Li₂MgSe₂ (space group P3m1) was studied in ML-r2SCAN meta-GGA, where its r2SCAN high-frequency relative permittivity equals 4.40. The (011̄2) surface of LaGdSe₂F₂ (space group R3̄m) was studied in ML-r²SCAN+rVV10, where its specific surface energy equals 0.69 J/m^2. Ir(111) on MoC(10−11) (tungsten carbide structure) was studied in ML-r²SCAN+rVV10 (remark: this method failed a lab check), where its interfacial work of separation equals 4.60 J/m^2. The (100) surface of Lu3Cu3Sb4 (space group I-43d) (from the bulk band edges) was studied in ML-HSE06 hybrid DFT, where its ionization potential equals 4.35 eV. One copper and one titanium atom with their lattice sites swapped in Ti₄Zn₃Cu₄Pd₃Pt₅ (space group P1̄) (charge: 0) was studied in ML-r2SCAN meta-GGA, where its formation energy of a pair of neighbouring anti-site defects equals 0.34 eV. Within ML-r²SCAN+rVV10, NaAlVO₄F (space group C2/c) is found to have an effective mass of holes of 3.3 m₀. Within ML-r²SCAN+rVV10, the Au (110)/ML Bi₂Te₃ contact is found to have an unrelaxed work of separation W_sep of 0.90 J/m^2. Ni(001) on TiSi2(111) (C49 structure) was studied in ML-r²SCAN+rVV10 (remark: this method failed a lab check), where its interfacial work of separation equals 4.26 J/m^2.